Machine-learning estimates, not calculations

Compound	Symmetry	Case	Functional	Result
rhombohedral LaAlO3	-	interstitially diffusing Ni carrying total charge 0	ML-predicted r2SCAN	migration barrier 1.23 eV
zinc-blende GaAs	-	0 state of Zr(i)	ML-predicted HSE06	hopping barrier for long-range diffusion 1.74 eV
4H-SiC	-	interstitial Be atom carrying total charge 0	estimated r2SCAN	migration barrier 1.74 eV
In2O3	Ia-3	interstitial Mo diffusion, bixbyite, charge +4	ML-predicted r2SCAN	rate-limiting migration barrier 1.61 eV
La2O3	P-3m1	Pd migration by the interstitial mechanism, hexagonal, charge +1	ML-predicted r2SCAN	kinetic barrier to long-range diffusion 0.79 eV
Al2O3	R-3c	As migration by the vacancy mechanism, corundum, on O's site, paired with a vacancy of O, charge -1	surrogate r2SCAN	long-range migration barrier 4.81 eV
SiGe	-	interstitially diffusing La [+3], ordered zinc-blende	ML-predicted HSE06	migration barrier 1.85 eV
LiTaO3	-	Ru interstitial [+4], rhombohedral	ML-predicted r2SCAN	migration enthalpy 3.17 eV
ZnTe	F-43m	interstitial Cr diffusion, zinc-blende, charge +1	ML-predicted r2SCAN	migration energy 0.35 eV
ZnSe	-	Sc(Zn) diffusing via V(Zn), q = -1, zinc-blende	surrogate r2SCAN	kinetic barrier to long-range diffusion 1.46 eV
Si2N2O	Cmc21	migration of interstitial Se, orthorhombic, charge +2	ML-estimated r2SCAN	activation energy for migration 0.89 eV
HfO2	-	N on interstitial sites [-1], polar orthorhombic	estimated r2SCAN	migration enthalpy 1.04 eV
zircon, ZrSiO4	-	0 state of S on the O site paired with a O vacancy	ML-estimated r2SCAN	long-range migration barrier 3.9 eV
In0.5Ga0.5As, with In and Ga in alternate (001) planes (the real alloy is mostly random)	-	Ru(i) in charge state +2	ML-r2SCAN	activation energy for migration 0.85 eV
Ga2O3	C2/m	interstitial Ar in the +2 charge state, β-phase	ML-r2SCAN	energy barrier for diffusion (excluding formation) 0.85 eV
bixbyite Y2O3	-	W atom at an interstitial site in the +4 charge state	ML-predicted r2SCAN	kinetic barrier to long-range diffusion 2.14 eV